Estimates only: a machine-learned model predicted what each named method would give, and no value below is a calculation or measurement. Some random noise has been added.

For a complex of a single Br atom replacing Si and an interstitial Li atom at nearest-neighbour separation in silicon, we find the estimated HSE06 binding energy (drop in energy from two distant neutral defects to one neutral pair) to be 0.9 eV.
The estimated HSE06 number for the neutral complex binding energy of W occupying one Ge site in the first coordination shell of substitutional As on the Ge site in SiGe (F-43m) is 1.46 eV.
Going by estimated HSE06, the pair stabilization energy (energy saved by combining two neutral defects into a neutral complex) for interstitial Na directly beside Sr at a site normally held by Ge in germanium should be 1.85 eV.
Q: What is the estimated r2SCAN solute segregation energy (energy with the dopant at its preferred interface site less that with it in the semiconductor) for the Co_i defect in the interfacial region of Ir2Si/Ge(111) (remark: an idealized interface)? A: -2.1 eV.
Method: estimated r2SCAN+rVV10; property: relaxed separation energy per unit area; structure: the Ag(111)/SiO2(001) (α-cristobalite structure) boundary decorated with C at 11.8 atoms per nm² (remark: this method failed a lab check: a work of adhesion's change between two substrates); value: 0.5 J/m2.
For Hf5Ge3 on Si(110) with the As-on-Si substitution at the interface (remark: an idealized interface), the segregation energy (final minus initial energy as the dopant leaves the semiconductor interior for the best interface site) at the estimated r2SCAN level of theory is -0.83 eV.
Q: What is the estimated HSE06 binding energy (neutral pair relative to its separate neutral parts, positive if bound) for the P_Te substitutional defect and Ni at an interstitial site on neighbouring sites in zinc-blende CdTe? A: 1.7 eV.
The estimated r2SCAN segregation energy (energy change on moving the dopant from inside the semiconductor to its most stable interface site) for the LaSn3/Si(110) interface with a single Zr interstitial (remark: an idealized interface) is -2.6 eV.
For the binding energy (drop in energy from two distant neutral defects to one neutral pair) for Ag at an interstitial site in the first coordination shell of the Hf interstitial in GeO2 (P3121), the estimated HSE06 value is 0.1 eV.
Based on estimated r2SCAN, the best-site segregation energy for Bi occupying one Ge site at the CaSi (CrB type)/Ge(001) interface (remark: an idealized interface) is estimated at -1.40 eV.
The estimated r2SCAN+rVV10 prediction for the relaxed work of separation (cost per unit area of detaching the film, with the impurity on the more favourable face) of Ni(111)/Ta-ended ε-TaN-type TaN(0001) with O at an areal density of 12.9 nm^-2 between film and substrate (remark: this method has passed no lab check, and failed one on pairs that react) is 0.8 J/m².
The estimated HSE06 value of the pairing energy (isolated neutral defects minus neutral pair, positive if bound) for the first-neighbour pair formed by a single Li adatom and an added Cr atom on top of the layer in monolayer MoSe2 is 1.33 eV.
